Surrogate-model predictions

{"formula": "bulk 2H-WSe2", "case": "Nb on W's site next to Sc on W's site", "xc": "ML-HSE06", "fixed-charge binding energy (q = 0) [eV]": 0.56}
{"formula": "GeO2", "sg": "P3121", "case": "Co in interstitial configuration, q = +1, α-quartz", "xc": "ML-r2SCAN", "migration barrier [eV]": 0.29}
{"formula": "β-Si3N4", "case": "substitutional Zr on the Si site adjacent to Cd occupying one Si site", "xc": "ML-HSE06", "binding energy of the neutral pair [eV]": 0.36}
{"formula": "tungstenite (WS2)", "sg": "P63/mmc", "case": "calcium atom occupying a tungsten site next to silicon at a tungsten site", "xc": "estimated HSE06", "remark": "shallow levels aren't counted", "0/-1 level relative to the VBM [eV]": 0.38}
{"formula": "diamond-cubic Ge", "case": "interstitial C atom and B substituting for Ge side by side", "xc": "estimated HSE06", "binding energy (positive if they attract) (between neutral defects) [eV]": 1.47}
{"formula": "rock-salt MgO", "case": "first-neighbour pair formed by the Fe-on-Mg substitution and the Lu_Mg substitutional defect", "xc": "estimated HSE06", "remark": "shallow levels aren't counted", "thermodynamic +3/+2 level above the valence band [eV]": 0.07}
{"formula": "wurtzite BeO", "case": "F on O's site next to interstitial N", "xc": "surrogate HSE06", "reaction energy gain for F_O(+1) + N_i(+2) → F_O–N_i(+3) [eV]": -1.15}
{"formula": "h-BN", "sg": "P63/mmc", "case": "Ti on the B sublattice immediately neighbouring O substituting for N", "xc": "ML-estimated HSE06", "complex binding energy, O_N(+1) + Ti_B(0) → O_N–Ti_B(+1) [eV]": 1.34}
{"formula": "θ-Al2O3", "case": "V_O vacancy beside a Ca atom occupying an Al site", "xc": "ML-HSE06", "fixed-charge binding energy for Ca_Al(-1) + v_O(0) → Ca_Al–v_O(-1) [eV]": 0.62}
{"formula": "wurtzite GaN", "case": "Mn_Ga-Zr_Ga complex", "xc": "estimated HSE06", "energy gain upon Mn_Ga(-1) + Zr_Ga(+1) → Mn_Ga–Zr_Ga(0) [eV]": 0.61}
{"formula": "low quartz (SiO2)", "case": "vacancy of O next to interstitial Cu", "xc": "ML-estimated HSE06", "binding energy with the Fermi level at the valence band's top [eV]": -2.41}
{"formula": "monoclinic HfO2", "case": "Ag_Hf-Cu_i complex", "xc": "ML-estimated HSE06", "remark": "shallow levels aren't counted", "(+1/0) level measured from the valence band maximum [eV]": 0.98}